Within ML-r2SCAN, v_O^{×} in Sc2Ge2O7 in P2_1/m (O-rich) is found to have a defect formation energy of 3.14 eV.